Machine-learning estimates, not calculations

- Si2N2O (space group Cmc21), Nb_int(+3), orthorhombic: ML-HSE06 activation energy for migration 1.17 eV
- cubic diamond (C), complex of an extra, interstitial F atom and a Li interstitial: ML-predicted HSE06 E_B (neutral) 6.61 eV
- quartz (SiO2) (space group P3221), C on O's site next to interstitial Fe: ML-predicted HSE06 pair binding energy (C_O(-2) + Fe_i(0) → C_O–Fe_i(-2)) 0.96 eV
- CuAu-I ordered InGaAs2 (space group P-4m2), Re_Ga-Cr_i complex, an ordered alloy: surrogate HSE06 binding energy of the neutral pair 0.55 eV
- diamond cubic Si (space group Fd-3m), nearest-neighbor pair of Sc in place of one Si atom and In replacing a Si atom: surrogate HSE06 energy gain upon In_Si(0) + Sc_Si(+1) → In_Si–Sc_Si(+1) 1.47 eV
- beta-Ga2O3, nearest-neighbour pair of W at a site normally held by Ga and Al substituting for Ga: ML-estimated HSE06 binding energy associated with Al_Ga(0) + W_Ga(+2) → Al_Ga–W_Ga(+2) -0.05 eV
- Hf0.5Zr0.5O2 in hafnia's polar orthorhombic form, with Hf and Zr in alternate (001) planes, Re on Hf's site next to Re on Zr's site: ML-HSE06 fixed-charge binding energy (q = -3) 0.51 eV
- wurtzite BeO, N_i defect and a single O vacancy on neighbouring sites: ML-estimated HSE06 fixed-charge binding energy for v_O(-1) + N_i(-1) → v_O–N_i(-2) 3.05 eV
- wurtzite AlN, single As atom replacing N with Ca at a site normally held by Al as its nearest neighbour: ML-predicted HSE06 (remark: shallow levels aren't counted) charge transition level (0/-1) below the conduction band minimum 3.26 eV
- wurtzite GaN, C_Ga substitution paired with interstitial Li: ML-predicted HSE06 reaction energy gain for C_Ga(+1) + Li_i(+1) + 2 e⁻ → C_Ga–Li_i(0) 0.95 eV
- monoclinic HfO2 (space group P21/c), Cr interstitial in the first coordination shell of an interstitial H atom: ML-HSE06 pair binding energy at total charge -2 0.09 eV
- monoclinic ZrO2, La on Zr's site next to W on Zr's site: ML-HSE06 binding energy when E_F lies at the conduction band's bottom 0.01 eV
- α-Al2O3 (space group R-3c), Be_Al-Cl_O complex: ML-estimated HSE06 reaction energy gain for Be_Al(+2) + Cl_O(+1) → Be_Al–Cl_O(+3) 0.83 eV
- alpha-SnO, Ba_Sn-Fe_i complex: estimated HSE06 fixed-charge binding energy for Ba_Sn(0) + Fe_i(+1) → Ba_Sn–Fe_i(+1) 0.07 eV
- zinc-blende GaAs, nearest-neighbour configuration of a single P atom replacing As and the Ni-on-Ga substitution: ML-HSE06 neutral complex dissociation energy 0.08 eV
- AlAs, La_Al-V_Al pair in charge state -3, zinc-blende: ML-predicted HSE06 migration barrier 2.38 eV
- InGaZnO4 (space group P2/m), Si_In-V_O pair, an ordered alloy: ML-estimated HSE06 defect-pair binding energy for Si_In(+1) + v_O(+2) → Si_In–v_O(+3) 0.07 eV
- zinc-blende SiGe, Mn_i-O_i pair, an ordered alloy: surrogate HSE06 (remark: shallow levels aren't counted) +1/0 transition level relative to the CBM (downward) 0.17 eV
- wurtzite ZnO, 1NN complex of Y occupying one Zn site with Hf substituting for Zn: estimated HSE06 binding energy (attraction positive) for Hf_Zn(+2) + Y_Zn(+1) + e⁻ → Hf_Zn–Y_Zn(+2) -0.54 eV
- 4H-SiC (space group P63mc), Mg on C's site next to vanadium (V, which isn't a vacancy) on C's site: surrogate HSE06 hybrid DFT binding energy (positive if they attract) (Mg_C(-2) + vanadium_C(+1) → Mg_C–vanadium_C(-1)) 1.51 eV
- rutile SnO2, nearest-neighbour pair of the C interstitial and substitutional F on the O site: ML-HSE06 (remark: shallow levels aren't counted) +5/+3 charge-state transition energy above the VBM 1.3 eV
- Cu2O, interstitial I atoms [-1], cuprite: estimated r2SCAN energy barrier for diffusion (excluding formation) 0.35 eV
- In2O3 (space group Ia-3), Se_int with charge +6, bixbyite: estimated HSE06 migration barrier 1.93 eV
- germanium-I, pair made of O at an interstitial site and vanadium at an interstitial site: ML-predicted hybrid DFT (HSE06) (remark: shallow levels aren't counted) (2+/+) defect level above the top of the valence band 0.11 eV